To the reader: each result here is what a machine-learned model estimates the named functional would give, not a calculation or measurement. Some random noise has been added.

At the ML-estimated HSE06 level, the pairing energy (> 0 is attractive) for neutral pair from neutral constituents for the complex formed by a substitutional lanthanum dopant and a substitutional sulfur dopant (La_Ge–S_Ge) in α-Ge is 3.2 eV.
Question: For the complex formed when an interstitial Pd atom joins a complex of one vacancy and two P on adjoining lattice sites in diamond cubic elemental silicon, what is the interstitial trapping energy (energy before capture minus energy after, neutral charge states throughout) in ML-estimated HSE06? Answer: 3.7 eV.
In the case of the TiAl(101)/polar orthorhombic hafnia-type HfO₂(110) interface with 1.0e15 B atoms per square centimetre (remark: this method failed a lab check: a work of adhesion's change between two substrates), the relaxed separation energy per unit area from ML-estimated r2SCAN+rVV10 is about 1.8 J/m2.
Property: work of separation (relaxed, with the impurity staying on whichever surface gives the lower energy); system: a film of Ru(0001) on O-ended PdCoO₂(0001) with 4.2e14 atoms/cm² of B at the interface (remark: this method has passed no lab check, and failed one on pairs that react); ML-estimated r2SCAN+rVV10 value: 3.7 J/m2.
The ML-estimated r2SCAN+rVV10 value of the relaxed adhesion energy (work per area to split the interface, minimized over which surface keeps the impurity) for Pd(001) on baddeleyite-type HfO₂(-111) with 1.1e15 atoms/cm² of F where the two meet (remark: this method failed a lab check: a work of adhesion's change between two substrates) is 1.78 J/m2.
Based on ML-estimated HSE06, the binding energy (positive if they attract) (between neutral defects) for the Ta–Ta complex (Ta_N–Taᵢ) in Si₂N₂O (disilicon dinitride oxide) (Cmc2₁, no. 36) is estimated at 1.3 eV.
For the binding energy (positive if they attract) (between neutral defects) for the $\mathrm{Zr_{Si}}$–$\mathrm{La_{Ge}}$ center in zinc-blende Si$_{0.5}$Ge$_{0.5}$ (F-43m, ordered arrangement of the alloy atoms), the ML-estimated HSE06 value is 2.6 eV.
Going by ML-estimated r²SCAN, the minimum segregation energy (interface minus semiconductor interior, at the most favourable site) for an interface between Rh₂Sn and Si(111) containing a substitutional Sn atom (remark: an idealized interface) should be about -0.1 eV.
ML-estimated r2SCAN+rVV10 | TiN(001) on Nb₂O₅(111) with 0.45 ML of C where the two meet (remark: this method failed a lab check: a work of adhesion's change between two substrates) | work of separation (relaxed separated slabs minus the joined interface, per unit area, with the impurity on its preferred side) | 0.6 J/m2
Based on ML-estimated r2SCAN+rVV10, the interfacial work of separation (both surfaces relaxed, impurity retained by the one that binds it more strongly) for the Bi(0001)/La₂O₃(0001) interface after the addition of 4.2 S atoms per square nanometre (remark: this method failed a lab check: a work of adhesion's change between two substrates) is estimated at 0.4 J/m2.
ML-estimated HSE06 | a complex of H in an interstitial position and a Bi substitutional on O in quartz (SiO2) (P3221) | binding energy (positive if they attract) (between neutral defects) | about 3.3 eV
Result for the Ru_i–Cd_Ge complex in zinc-blende Si0.5Ge0.5 (an ordered alloy), ML-estimated HSE06 level, binding energy E_b for neutral defects (positive means attraction): 1.64 eV.
The ML-estimated HSE06 data give the binding energy (neutral pair relative to its separate neutral parts, positive if bound) for a defect pair in single-layer MoSe₂ with an adsorbed Mo atom next to the H-on-Se substitution as 1.8 eV.
